A fitted model's guesses for known or invented materials:

Task: estimate the ML-r2SCAN result for ZnGe₂As₃ (space group Cc).
Answer: estimated electronic band gap 0.00 eV

Task: estimate the ML-r2SCAN result for La3Ni2Pt2Ge4 (space group Immm).
Answer: estimated electronic band gap 0.00 eV

Q: What does ML-r2SCAN give for Te₂Zr₁₂P₇ (space group P2₁/m)?
A: The estimated electronic band gap is 0.00 eV.

Task: estimate the ML-PBEsol result for GaRu (space group Fm-3m).
Answer: estimated electronic band gap 0.00 eV

Q: What does ML-r2SCAN give for Sc4CuPd (space group P4/mmm)?
A: The estimated electronic band gap is 0.00 eV.

Task: estimate the ML-r2SCAN result for NaSc₄B₄O₂N (space group P-3m1).
Answer: estimated electronic band gap 0.00 eV

Q: What does ML-r²SCAN+rVV10 give for CoBe₃O₄ (space group Pmn2₁)?
A: The estimated electronic band gap is 2.18 eV.

Q: What does ML-r2SCAN give for Ba₂Au₃Ga (space group Pmm2)?
A: The estimated electronic band gap is 0.00 eV.

Q: What does ML-r2SCAN give for HfPdIrIn (space group F-43m)?
A: The estimated electronic band gap is 0.00 eV.

Task: estimate the ML-r2SCAN result for TiSnGa5 (space group P4/mmm).
Answer: estimated electronic band gap 0.00 eV

Q: What does ML-PBEsol give for Ca₄Pd₃Ag (space group Pmm2)?
A: The estimated electronic band gap is 0.00 eV.

Q: What does ML-r2SCAN give for InTiWN₂ (space group P3m1)?
A: The estimated electronic band gap is 0.00 eV.

Task: estimate the ML-r2SCAN result for V₅Re₄ (space group R-3).
Answer: estimated electronic band gap 0.00 eV

Q: What does ML-r2SCAN give for ScSr₂Co₆ (space group P6/mmm)?
A: The estimated electronic band gap is 0.00 eV.

Q: What does ML-r2SCAN give for Li₂Ta₄O₁₁ (space group R-3c)?
A: The estimated electronic band gap is 4.00 eV.

Task: estimate the ML-r²SCANh result for Ta₇VGa₈PdO₃₃F₂ (space group P2).
Answer: estimated electronic band gap 2.60 eV